Machine-learning estimates, not calculations

Within ML-HSE06, substitutional S on the N site and F on the O sublattice on neighbouring sites in Si2N2O (space group Cmc21) (remark: shallow levels aren't counted) is found to have a 0/-2 transition level relative to the CBM (downward) of 0.98 eV.
Within surrogate HSE06, the nearest-neighbour pair of an empty Hf lattice site and a vacant Hf site in polar orthorhombic HfO2 (remark: shallow levels aren't counted) is found to have a distance of the -2/-4 level below the conduction band of 3.95 eV.
The first-neighbour pair formed by substitutional Sr on the Ga site and Zr substituting for Ga in β-Ga2O3 was studied in ML-HSE06, where its binding energy (positive if they attract) (between neutral defects) equals 3.8 eV.
An Al_B substitution next to titanium at a boron site in cubic BN was studied in ML-HSE06, where its E_B (neutral) equals 0.09 eV.
The Fe_C-Ge_C pair in diamond was studied in ML-HSE06, where its neutral binding energy equals -0.87 eV.
Within estimated HSE06, Sb substituting for Si directly beside the Si vacancy in 3C-SiC (space group F-43m) (remark: shallow levels aren't counted) is found to have a +1/0 level below the conduction band minimum of 1.42 eV.
Within ML-estimated HSE06, the 1NN complex of La at a site normally held by In with a vacancy on the P sublattice in zinc-blende InP (space group F-43m) is found to have a binding energy of the -1 complex of 0.51 eV.
Within ML-estimated HSE06, a vacant Al site beside a vacant Al site in θ-Al2O3 is found to have a reaction energy gain for v_Al(-2) + v_Al(-1) → v_Al–v_Al(-3) of 0.08 eV.
The Br_S-Mn_Mo complex in 2H-MoS2 was studied in ML-predicted HSE06, where its equilibrium binding energy at the valence band's top equals -0.29 eV.
Within ML-predicted HSE06, a single Co interstitial and the Zn-on-Zr substitution side by side in HfZrO4 (space group Pc) (an ordered alloy) (remark: shallow levels aren't counted) is found to have a (-3/-4) level measured from the valence band maximum of 5.53 eV.
Vacancy-mediated Te_Ge (V_Ge partner) with charge +1 in germanium was studied in ML-predicted HSE06, where its migration barrier equals 1.23 eV.
A defect pair of substitutional arsenic and a vanadium interstitial defect in silicon-I was studied in surrogate HSE, where its binding energy (positive if they attract) (Fermi level at the valence band's top) equals -0.7 eV.